Values estimated by a neural network for known or invented materials (not calculations).

Calculations on amorphous Si78B22 oxynitride with 22% N with ML-r2SCAN+rVV10 (remark: a learned potential made the glass) yield a Young's modulus of 83 GPa.
Calculations on amorphous Sn0.26Te0.74 with ML-r2SCAN+rVV10 (remark: a learned potential made the glass) yield a Young's modulus of 22.7 GPa.
Calculations on amorphous La0.64Bi0.36O1.5 with ML-r2SCAN+rVV10 (remark: a learned potential made the glass) yield a Young's modulus of 57 GPa.
Calculations on amorphous Sn0.51Mg0.26Zn0.23O1.51 with ML-r2SCAN+rVV10 (remark: a learned potential made the glass) yield a Young's modulus of 124 GPa.
With ML-r2SCAN+rVV10, we obtain for amorphous Si–B (22 at.% Si and 78 at.% B, ρ = 2.896 g/cm³) (remark: a learned potential made the glass) a Young's modulus of 336 GPa.
Calculations on amorphous Si56Mg44 oxynitride with 31% N with ML-r2SCAN+rVV10 (remark: a learned potential made the glass) yield a Young's modulus of 132 GPa.
Calculations on amorphous Ag0.24Sc0.09S0.67 with ML-r2SCAN+rVV10 (remark: a learned potential made the glass) yield a Young's modulus of 34.0 GPa.
With ML-r2SCAN meta-GGA, we obtain for amorphous Ti0.89Al0.11 (remark: a learned potential made the glass; the modulus is about 15% above a fully relaxed glass's) a Young's modulus of 96 GPa.
Calculations on amorphous Zn0.57In0.23Sn0.11Ge0.09O1.315 with ML-r2SCAN+rVV10 (remark: a learned potential made the glass) yield a Young's modulus of 100 GPa.
Calculations on amorphous Si0.8Na0.2O1.7 with ML-r2SCAN+rVV10 (remark: a learned potential made the glass) yield a Young's modulus of 58 GPa.
With ML-r2SCAN+rVV10, we obtain for La2O3–HfO2–TeO2 glass (29 mol% La2O3, 40 mol% HfO2, 31 mol% TeO2) (remark: a learned potential made the glass) a Young's modulus of 75 GPa.
Calculations on amorphous Zn0.39Ge0.37Sn0.13Ga0.11O1.555 with ML-r2SCAN+rVV10 (remark: a learned potential made the glass) yield a Young's modulus of 89 GPa.